Values estimated by a neural network for possibly hypothetical materials (not first-principles results).

[ML-r2SCAN+rVV10] amorphous Bi51Ba41Co8 oxide (remark: a learned potential made the glass): Young's modulus = 34.1 GPa
[ML-r2SCAN+rVV10] La₀.₅Al₀.₂₉Sr₀.₂₁O₁.₃₉₅ glass (remark: a learned potential made the glass): Young's modulus = 77 GPa